BaBi2B4O10 (P21/c, no. 14), substitutional Si impurity at the B site, optimal growth conditions for forming the defect by ML-r2SCAN with HSE06 band edges (remark: further charges may be stable) → energy of defect formation with the Fermi level at the gap centre 0.63 eV
CdAlSbS (R3m), Ti on Cd's site, in the growth that favours it most by ML-r2SCAN+rVV10 with HSE06 band edges (remark: further charges may be stable) → energy of defect formation with the Fermi level at the gap centre 1.75 eV
BaMgBiF (P4/nmm, no. 129), substitutional Na impurity at the Mg site, optimal growth conditions for forming the defect by ML-r2SCAN+rVV10 with HSE06 band edges (remark: further charges may be stable) → energy of defect formation with the Fermi level at the gap centre 0.13 eV
MgZn2TeSe2 (Cmc21, no. 36), missing Zn atom, optimal growth conditions for forming the defect by ML-r2SCAN+rVV10 with HSE06 band edges (remark: further charges may be stable) → energy of defect formation with the Fermi level at the gap centre 1.33 eV